Values estimated by a neural network for possibly hypothetical materials (not first-principles results).

S4As2 [#4] was studied in ML-HSE06 with spin-orbit coupling where it matters, where its electron effective mass equals 0.68 m_e.

Sc6SnAs2Te3 [#12] was studied in ML-DFT-r2SCAN, where its estimated band gap equals 0.00 eV.

cubic TiN (100)/tetragonal CuGaTe2 (110) was studied in ML-r2SCAN+rVV10 with HSE06 band edges (remark: this method failed a lab check), where its electron barrier equals 0.88 eV.

Within ML-DFT-r2SCAN, crystalline TcC on amorphous ZrO2 (remark: a learned potential made the glass; this method failed a lab check) is found to have an effective work function of 4.23 eV.

Within ML-r2SCAN+rVV10, PdBi2/monolayer ZrNCl is found to have a unrelaxed work of separation of 0.29 J/m².

body-centered tetragonal In (101)/hexagonal LaSeF (10-10) was studied in ML-r2SCAN+rVV10 with HSE06 band edges (remark: this method failed a lab check), where its electron barrier equals 0.44 eV.

Within ML-r2SCAN with HSE06 band edges, HfSi2 on O-terminated diamond(001) (remark: this method failed a lab check) is found to have an electron barrier of 2.96 eV.

Within ML-r2SCAN+rVV10, amorphous Al53Nb47 oxide (remark: a learned potential made the glass) is found to have a formation energy of -3.01 eV/atom.

Within ML-DFT-r2SCAN, amorphous SiO2/HfO2 with a mixed-oxide dipole layer (50% Ag, 50% Dy) (remark: a learned potential made the glass; this method failed a lab check; the HfO2 is largely crystalline) is found to have a threshold shift of -0.835 V.

Within an ML model of a dielectric-dependent hybrid+SOC, the junction between β-Al1.5In0.5O3 and β-Al0.75In0.5Ga0.75O3, strained to β-Al1.5In0.5O3 (010) (remark: this method failed a lab check) is found to have an electron barrier from the first layer into the second of -0.87 eV.

Within ML-r2SCAN with HSE06's shift, a-K2O–TiO2–SrO (41.8 mol% K2O, 36.9 mol% TiO2, 21.3 mol% SrO) (remark: a learned potential made the glass; this method failed a lab check) is found to have an estimated Tauc gap of 4.32 eV.

Within ML-DFT-HSE06, the (012) surface of CaScSiO4F [P212121] (from the bulk band edges) is found to have an ionization potential of 7.94 eV.

AgInGeSe4 [#82] was studied in ML-r2SCAN+rVV10 (remark: without LO-TO splitting), where its highest zone-center phonon equals 270 cm-1.

the (100) Cd2ZnS3 surface [#44] (from the bulk band edges) was studied in ML-DFT-r2SCAN, where its ionization potential equals 6.24 eV.

Within ML-DD-RSH-CAM with spin-orbit coupling, Ra5Te4Se [I-4] is found to have an estimated band gap of 2.95 eV.

Within ML-r2SCAN+rVV10, Cu3Au (111)/monolayer WSSe (S side down) is found to have a unrelaxed work of separation of 0.72 J/m².

Within ML-r2SCAN on a learned potential's paths, Zn hopping between interstitial positions in BiZn2O2(AsO4) [#62] (ion charge: 2, path: the easiest) is found to have a migration barrier of 0.59 eV.

Within ML-DFT-r2SCAN, the (111) La2Ir4As3P surface [#115] is found to have a work function of 4.00 eV.

Within ML-r2SCAN+rVV10, a two-layer Nb2NS2 slab (remark: this method failed a lab check) is found to have a work of separation of 0.369 J/m².

CsYCdS3 [#5] (at 300 K) was studied in ML-r2SCAN+rVV10, where its isotopically pure lattice thermal conductivity equals 1.34 W/(m K).

CaPd2Ga2 [#139] was studied in ML-DFT-r2SCAN, where its resistivity at 300 K equals 15.4 μΩ cm.

the (010) K2RbTlZn2P2Se7 surface [#2] was studied in ML-DFT-r2SCAN, where its surface energy equals 0.19 J/m2.

NdAuSb [#194] was studied in ML-DFT-r2SCAN (remark: 4f levels left out), where its estimated band gap equals 0.00 eV.

Y5In2Bi [#140] was studied in ML-DFT-r2SCAN, where its shear modulus equals 31.2 GPa.

Within ML-r2SCAN+rVV10, amorphous Al31W29B22Si18 oxide (remark: a learned potential made the glass) is found to have a formation energy of -2.62 eV/atom.

CdSeO4·H2O [#14] was studied in ML-DFT-r2SCAN, where its bulk modulus equals 41.6 GPa.

a-GeO2–Sc2O3 (84.4 mol% GeO2, 15.6 mol% Sc2O3) was studied in ML-r2SCAN+rVV10 (remark: a learned potential made the glass), where its density equals 4.08 g/cm³.

a cubic InSb (110)/monoclinic LaTaO4 (001) junction was studied in ML-r2SCAN+rVV10 with HSE06 band edges, where its valence offset (film less substrate) equals 3.35 eV.

H at an interstitial site in TlLa8Ga3N12 [#2] was studied in an ML model of the study of a defect (r2SCAN, against HSE06's band edges) (remark: further charges may be stable), where its defect's formation energy in mid-gap, under the growth that favours it equals 0.37 eV.

BaCo [#166] was studied in ML-r2SCAN+rVV10, where its bulk modulus equals 19.9 GPa.

Within an ML model of a dielectric-dependent hybrid+SOC, the junction between LaSc0.75In0.25O3 and NaTa0.5Nb0.5O3, strained to LaSc0.75In0.25O3 (001) (remark: this method failed a lab check) is found to have an electron barrier from the first layer into the second of -2.85 eV.

a-ZnO–SiO2–WO3–SnO2 (56 mol% ZnO, 21 mol% SiO2, 17 mol% WO3, 6 mol% SnO2) was studied in ML-r2SCAN+rVV10 (remark: a learned potential made the glass), where its density equals 5.25 g/cm³.